Estimated by a model fitted to DFT

ML-predicted HSE06 predicts that the nearest-neighbour configuration of Pd occupying one Si site and a single Zn atom replacing Si in diamond cubic Si (Fd-3m) has a reaction energy gain for Pd_Si(+1) + Zn_Si(-1) → Pd_Si–Zn_Si(0) of 1.93 eV. ML-predicted HSE06 gives Ga on As's site next to interstitial Ni in cubic BAs (F-43m) a binding energy of the -2 complex of 0.22 eV. ML-HSE06 gives a complex of a single N atom replacing S and one Sr atom in place of a host W atom at nearest-neighbour separation in tungstenite (WS2) (P63/mmc) a fixed-charge binding energy for N_S(-1) + Sr_W(-1) → N_S–Sr_W(-2) of 0.25 eV. ML-HSE06 gives Sn on Zr's site next to Zn on Zr's site in monoclinic ZrO2 a stabilization energy of the pair in Sn_Zr(0) + Zn_Zr(+1) → Sn_Zr–Zn_Zr(+1) of 0.33 eV. ML-estimated HSE06 predicts that one Ge atom in place of a host Sn atom and the C-on-Sn substitution on neighbouring sites in rutile SnO2 (P42/mnm) has a complex binding energy for total charge +1 of 0.55 eV. ML-predicted HSE06 predicts that the K_Al-N_i pair in wurtzite AlN has a binding energy evaluated at mid-gap of 1.52 eV. ML-estimated HSE06 predicts that the C_O-Li_Si pair in α-quartz SiO2 has a complex binding energy, C_O(-2) + Li_Si(-3) → C_O–Li_Si(-5) of -4.06 eV. ML-predicted HSE06 predicts that substitutional Sr on the O sublattice paired with a N interstitial in antiferrodistortive SrTiO3 has a pair binding energy (Sr_O(+5) + N_i(+2) → Sr_O–N_i(+7)) of -0.08 eV. ML-estimated HSE06 predicts that interstitial Be next to interstitial Be in wurtzite GaN (P63mc) has a neutral complex dissociation energy of -0.05 eV. ML-estimated HSE06 predicts that a single Re atom replacing Hf immediately neighbouring one Li atom in place of a host Hf atom in monoclinic HfO2 has a binding energy (positive if they attract) (Li_Hf(-1) + Re_Hf(+3) → Li_Hf–Re_Hf(+2)) of 0.97 eV. surrogate HSE06 predicts that Ga on Al's site next to Hf on Al's site in rhombohedral LaAlO3 has a pair binding energy (Ga_Al(+1) + Hf_Al(+1) → Ga_Al–Hf_Al(+2)) of -0.04 eV. ML-estimated HSE06 gives Zr occupying one Ga site paired with an interstitial Li atom at nearest-neighbour distance in β-Ga2O3 a binding energy (positive if they attract) (Zr_Ga(+1) + Li_i(+1) → Zr_Ga–Li_i(+2)) of -0.39 eV. ML-predicted HSE06 gives tellurium on the antimony site beside substitutional hafnium on the gallium sublattice in zinc-blende GaSb a binding energy of the neutral pair of 0.19 eV. ML-HSE06 predicts that a nearest-neighbor pair of an extra, interstitial chlorine atom and beryllium replacing an aluminum atom in α-Al2O3 (R-3c) has an energy gain upon Be_Al(0) + Cl_i(+1) → Be_Al–Cl_i(+1) of 1.6 eV. estimated HSE06 gives the Ga_Ge-Fe_i pair in diamond-cubic Ge a binding energy associated with Ga_Ge(-1) + Fe_i(+1) + h⁺ → Ga_Ge–Fe_i(+1) of 0.53 eV. ML-HSE06 gives the 1NN complex of substitutional B on the C site with Si occupying one C site in diamond (C) a neutral complex dissociation energy of 0.29 eV. ML-predicted HSE06 predicts that La at a Zn site paired with W on the Zn site in zinc-blende ZnS (F-43m) has a reaction energy gain for La_Zn(+1) + W_Zn(0) → La_Zn–W_Zn(+1) of 0.25 eV. ML-estimated HSE06 gives a nearest-neighbor pair of the Si vacancy and Li at a Si site in β-Si3N4 a binding energy (positive if they attract) (Li_Si(0) + v_Si(0) → Li_Si–v_Si(0)) of 2.22 eV. ML-predicted HSE06 gives the nearest-neighbour configuration of the As_B substitutional defect and an interstitial Na atom in bulk hexagonal BN a binding energy (positive if they attract) (As_B(+1) + Na_i(+1) → As_B–Na_i(+2)) of -0.58 eV. surrogate HSE06 gives the first-neighbour pair formed by Cl on the O sublattice and Ta on the Ti sublattice in rutile TiO2 a binding energy for all-neutral constituents of -0.09 eV. surrogate HSE06 gives a complex of a Fe atom occupying a C site and S at a C site in 4H-SiC a binding energy evaluated at mid-gap of 0.59 eV. ML-HSE06 gives a Ti atom occupying an In site next to a K atom at an interstitial site in bixbyite In2O3 a neutral complex dissociation energy of -0.19 eV. surrogate HSE06 gives a nearest-neighbor pair of C substituting for W and C replacing a W atom in 2H-WSe2 (P63/mmc) a reaction energy gain for C_W(-1) + C_W(-1) → C_W–C_W(-2) of 0.2 eV. ML-predicted HSE06 gives P at a site normally held by S and a single B atom replacing Mo on neighbouring sites in bulk 2H-MoS2 a binding energy for B_Mo(-2) + P_S(-1) → B_Mo–P_S(-3) of -0.44 eV. ML-HSE06 predicts that As on Ga's site next to K on Ga's site in zinc-blende GaAs has a binding energy evaluated at mid-gap of 1.13 eV. ML-predicted HSE06 gives Ag on Zr's site next to Si on Hf's site in HfZrO4 (Pc) (an ordered alloy) a binding energy associated with Ag_Zr(-1) + Si_Hf(+1) → Ag_Zr–Si_Hf(0) of 1.03 eV. surrogate HSE06 gives Cr at an interstitial site and Ge occupying one Zn site on neighbouring sites in wurtzite ZnO (P63mc) an energy released by the reaction Ge_Zn(+1) + Cr_i(0) → Ge_Zn–Cr_i(+1) of 0.6 eV. ML-estimated HSE06 predicts that a nearest-neighbor pair of fluorine at an oxygen site and a B_Sn substitution in alpha-SnO (P4/nmm) has a binding energy (positive if they attract) (B_Sn(+1) + F_O(+1) → B_Sn–F_O(+2)) of 0.24 eV. ML-predicted HSE06 gives the nearest-neighbour configuration of Mg at a site normally held by In and Mn on the In sublattice in cubic InP (F-43m) a binding energy (positive if they attract) (Mg_In(-1) + Mn_In(0) → Mg_In–Mn_In(-1)) of 0.06 eV.